Surrogate-model predictions

compound; functional; work of separation (WoS) [J m⁻²]
LiI(111)/Ag2BaSnSe4(010) junction; ML-predicted r2SCAN+rVV10; 0.5
CaAg(001)/Ni3Ge(110) junction; ML-predicted r2SCAN+rVV10; 2.69
ZnSiN2(100)/BaAu2O4(100) junction; ML-predicted r2SCAN+rVV10; 2.09
K2S(110)/Cs2ZrCl6(110) junction; ML-predicted r2SCAN+rVV10; 0.23
I4/mcm Co2B(101) on Cmcm FeAl6(001); ML-predicted r2SCAN+rVV10; 4.22
Ti(10-10)/Cr3C2(101) junction; ML-predicted r2SCAN+rVV10; 5.77
ScB2(11-20)/WC(10-10) junction; ML-predicted r2SCAN+rVV10; 4.3
CoSi(100)/NbAs(001) junction; ML-predicted r2SCAN+rVV10; 4.17